According to ML-r2SCAN+U shifted to the HSE06 gap, orthorhombic Mo2Cu3VO13 [Cmmm] has a long-wavelength refractive-index anisotropy of 0.52. At the ML-r2SCAN shifted to the HSE06 gap level, Ca4SnGe [R-3m] shows a long-wavelength refractive-index anisotropy of 0.0158. At the ML-r2SCAN shifted to the HSE06 gap level, tetragonal Ce6Pd4Rb2S17 [P4/mnc] shows a long-wavelength refractive-index anisotropy of 0.174. At the ML-r2SCAN shifted to the HSE06 gap level, Cs3TaO4 [C2/m] shows a long-wavelength refractive-index anisotropy of 0.0208. At the ML-r2SCAN+rVV10 shifted to the HSE06 gap level, orthorhombic AlScSr2S5 [Cmc21] shows a long-wavelength refractive-index anisotropy of 0.044. At the ML-r2SCAN shifted to the HSE06 gap with spin–orbit coupling level, triclinic Bi2Cu2VTeSeO4 [P-1] shows a long-wavelength refractive-index anisotropy of 0.64. According to ML-r2SCAN shifted to the HSE06 gap, rhombohedral AlSc3Na4Se8 [R-3m] has a long-wavelength refractive-index anisotropy of 0.224. At the ML-r2SCAN+rVV10 shifted to the HSE06 gap level, triclinic C16H16BBrFeO3 [P-1] shows a long-wavelength refractive-index anisotropy of 0.118.